formula  space group  functional  remark  result
CrHg2F8  I422  ML-r2SCAN  -  estimated E_g^dir 0.85 eV
Rh (110) on top of cubic Sc₂S₃ (110)  -  ML-r2SCAN+rVV10 with HSE06 band edges  this method failed a lab check  p-type Schottky barrier 1.84 eV
V₆Ge₅  Ibam  ML-r2SCAN  -  phonon free energy F_ph(200 K) 23.7 meV atom⁻¹
Mn₂CaBa₃O₈  P4mm  ML-r2SCAN+U and HSE06  -  largest longitudinal component of the piezoelectric stress tensor in any direction 0.63 C/m2
MgRb₂Br₄  I4/mmm  ML-r2SCAN + SOC  -  spin splitting of the valence band 0.00 meV
Y₂Sm₂CaO₇  I4/mmm  ML-r2SCAN  -  conduction-band effective mass along c 0.99 m_0
Mn₄La₂Sr₂S₁₁  R3m  ML-r2SCAN+U shifted to the HSE06 gap  -  estimated absorption threshold measured from the band-gap energy 0.175 eV
C₁₁H₂₀N₂O₃  P1  ML-r2SCAN+rVV10  -  estimated volumetric deformation potential of the energy gap 0.33 eV